Machine-learning estimates, not calculations

Within ML-predicted HSE06, the Zn_C-V_Si pair in 4H-SiC is found to have a binding energy (positive if they attract) (Zn_C(+1) + v_Si(0) → Zn_C–v_Si(+1)) of 4.16 eV.